{"formula": "CdO", "sg": "Fm-3m", "case": "interstitial Mg", "xc": "an ML model of the study of a defect (r²SCAN, against HSE06's band edges)", "remark": "further charges may be stable", "defect formation energy at mid-gap under the most favorable growth conditions [eV]": 0.54}